Rough figures, taken from calculations and perturbed at random

Within approximate hybrid DFT (HSE06), N on O's site next to Zr on La's site in hexagonal La2O3 (P-3m1) (remark: the host may rearrange around N_O(+2)) is found to have a pair binding energy ((N_O–Zr_La)^••• from N_O^•• + Zr_La^•, energy released on pairing) of 0.31 eV.
Within approximate hybrid DFT (HSE06), the F_i–Li_Ga pair in wurtzite GaN (remark: Li_Ga–F_i(0) can rearrange into a lower defect; Li_Ga–F_i can rearrange into a lower defect; F_i can rearrange into a lower defect) is found to have a pair binding energy ((Li_Ga–F_i)^× from Li_Ga′ + F_i^•, energy released on pairing) of 3.13 eV.
Within approximate hybrid DFT (HSE06), diffusion of the Se_Si-V_Si complex in CSi (P63mc) (4H, -2 charge state) is found to have a 2D migration barrier in the (0 0 1) plane of 5.49 eV.
Within approximate hybrid DFT (HSE06), carbon diffusing interstitially in O2Zr (P21/c) (monoclinic, -2 charge state) is found to have a 2D migration barrier in the (1 0 0) plane of 1.8 eV.
Within approximate hybrid DFT (HSE06), Cl on O's site next to Si on Al's site in alpha-Al2O3 (R-3c) is found to have a pair binding energy ((Cl_O–Si_Al)^× from Cl_O^• + Si_Al′, energy released on pairing) of 0.97 eV.
The H_i–O_N pair in BN (F-43m) was studied in approximate hybrid DFT (HSE06), where its pair binding energy ((O_N–H_i)^•• from O_N^• + H_i^•, energy released on pairing) equals -0.51 eV.
Within approximate hybrid DFT (HSE06), the V_O–Al_Si pair in O4SiZr (I41/amd) is found to have a (+/2+) level relative to the valence band maximum of 0.33 eV.
The V_O–Si_Hf pair in polar orthorhombic HfO2 (Pca21) was studied in approximate hybrid DFT (HSE06), where its (-/0) level's depth below the conduction band minimum equals 1.02 eV.